These calculated values have been blurred a little, so none is exact.

In the case of the complex formed by Si-site Ga and C-site F in 4H-carborundum, the pair binding energy for neutral pair from neutral constituents (> 0 is attractive) from approximate HSE06 is about 3.98 eV.
Our approximate r2SCAN estimate of the metastable (3+/2+) level relative to the valence band maximum for the complex formed by an interstitial F atom and O-site N in bixbyite diindium trioxide (remark: N_O–F_i(+3) can rearrange into a lower defect; N_O–F_i(+3) is lower with its parts further apart; N_O–F_i(+2) may not be converged; N_O–F_i can rearrange into a lower defect) is about 0.7 eV.
For reference, the approximate r2SCAN rigid work of separation for the AlNi/amorphous ZrO2 interface (remark: a learned potential made the glass) is about 2.50 J/m².
If you need the conduction band step from MgAl2Se4 to CF for monolayer CF stacked on monolayer MgAl2Se4, approximate r2SCAN+rVV10 with HSE06 band edges gives about -1.24 eV.
This section concerns GaAs on Ge(001) with B incorporated on Ge sites at the interface (impurity sheet density 1.55×10¹⁴ cm⁻²), whose E_seg (from bulk Ge) in approximate r2SCAN is 0.01 eV.
For an Al0.3125Ga0.6875P/AlP heterostructure on GaP(001), the valence band step from AlP to Al0.3125Ga0.6875P at the approximate HSE06 + spin-orbit coupling level of theory is about 0.61 eV.
Using approximate HSE06, we find that the (+/0) level relative to the valence band maximum for the complex formed by Hf-site Sc and Hf-site Mg in baddeleyite-type hafnium(IV) oxide (remark: the host may rearrange around Mg_Hf–Sc_Hf(+1)) is about 0.7 eV.
In the approximate HSE06 + spin-orbit coupling description of an In0.1875Al0.5Ga0.3125Sb/AlAs0.5Sb0.5 heterostructure on In0.9375Al0.0625As(001), the conduction band step from In0.1875Al0.5Ga0.3125Sb to AlAs0.5Sb0.5 is -0.45 eV.
The entry for the complex formed by the N self-interstitial and Al-site Ga in wurtzite aluminium nitride records the approximate HSE06 (0/-) level relative to the valence band maximum as about 2.22 eV.
